Surrogate-model predictions

ML-r2SCAN+rVV10 gives a cubic RhSi (110)/cubic BAs (110) stack (remark: this method failed a lab check: work of separation) an ideal work of separation (W_sep) of 2.11 J/m².
ML-r2SCAN+rVV10 predicts that a hexagonal Cd (0001)/hexagonal TaB₂ (101̄1) stack has an ideal work of separation (W_sep) of 1.42 J/m².
ML-r2SCAN+rVV10 predicts that an Ir (001) coating on WC-terminated W₂C (110) (ζ-Fe2N structure) (remark: this method has passed no lab check, and failed one on pairs that react) has a separation work of 5.52 J/m².
ML-r2SCAN+rVV10 gives a cubic RbBr (100)/tetragonal LiOH (001) stack an ideal work of separation (W_sep) of 0.28 J/m².
ML-r2SCAN+rVV10 predicts that a CsCl-type HoRh (111)/cubic YPd₃ (111) stack has an ideal work of separation (W_sep) of 3.09 J/m².
ML-r2SCAN+rVV10 predicts that a cubic NiMnSb (111)/trigonal Sb₂Te (0001) stack has an ideal work of separation (W_sep) of 1.66 J/m².
ML-r2SCAN+rVV10 predicts that a Cu3Au-type VIr₃ (110)/orthorhombic YGe (001) stack has an ideal work of separation (W_sep) of 3.78 J/m².
ML-r2SCAN+rVV10 gives a NaCl-type PaN (111)/hexagonal InGaO₃ (0001) stack (remark: this method failed a lab check: work of separation) an ideal work of separation (W_sep) of 4.54 J/m².
ML-r2SCAN+rVV10 gives a cubic perovskite KMgH₃ (100)/rhombohedral CaCN₂ (112̄0) stack an ideal work of separation (W_sep) of 0.39 J/m².
ML-r2SCAN+rVV10 predicts that Fm-3m Pt(100) on Pm-3n W(110) has an ideal work of separation (W_sep) of 6.25 J/m².
ML-r2SCAN+rVV10 predicts that a cubic GaN (110)/cubic SrSe (100) stack has an ideal work of separation (W_sep) of 0.65 J/m².
ML-r2SCAN+rVV10 predicts that Pnma Fe3C(010) on I-4 Ni3P(101) has an ideal work of separation (W_sep) of 4.49 J/m².
ML-r2SCAN+rVV10 predicts that a cubic ScPt₃ (100)/cubic TiRu (110) stack has an ideal work of separation (W_sep) of 4.74 J/m².
ML-r2SCAN+rVV10 gives a cubic AlP (111)A/cubic Si (111) stack an ideal work of separation (W_sep) of 1.86 J/m².
ML-r2SCAN+rVV10 predicts that I4/mmm NbPd3(001) on P63/mcm Zr5Al3C(10-10) has an ideal work of separation (W_sep) of 4.41 J/m².
ML-r2SCAN+rVV10 gives a rhombohedral Bi (011̄2)/P-Ti₃AlC (100) stack an ideal work of separation (W_sep) of 1.84 J/m².
ML-r2SCAN+rVV10 predicts that a full-Heusler Co₂FeAl (111)/face-centered cubic Th (111) stack has an ideal work of separation (W_sep) of 4.25 J/m².
ML-r2SCAN+rVV10 gives a cubic NiAl (110)/monoclinic BiScO₃ (010) stack (remark: this method failed a lab check: work of separation) an ideal work of separation (W_sep) of 1.76 J/m².
ML-r2SCAN+rVV10 gives a tetragonal NbRu (110)/orthorhombic TiGe₂ (001) stack an ideal work of separation (W_sep) of 3.93 J/m².
ML-r2SCAN+rVV10 predicts that a Be (0001) coating on W₂B (101) (CuAl2 structure) (remark: this method has passed no lab check, and failed one on pairs that react) has a separation work of 4.57 J/m².
ML-r2SCAN+rVV10 gives P-3m1 Co2AlSi2(0001) on Fm-3m LiF(100) (remark: this method failed a lab check: work of separation) an ideal work of separation (W_sep) of 0.31 J/m².
ML-r2SCAN+rVV10 predicts that a Pd (001) coating on Ta₂O₅ (110) (B-type pentoxide structure) (remark: this method failed a lab check: a work of adhesion's change between two substrates) has a separation work of 1.27 J/m².
ML-r2SCAN+rVV10 predicts that a hexagonal Ti₃Se₄ (101̄0)/zircon-type CaCrO₄ (101) stack (remark: this method failed a lab check: work of separation) has an ideal work of separation (W_sep) of 1.92 J/m².
ML-r2SCAN+rVV10 gives a TiSi₂ (111) [Fddd]/tetragonal AgAlSe₂ (101) stack (remark: this method failed a lab check: work of separation) an ideal work of separation (W_sep) of 1 J/m².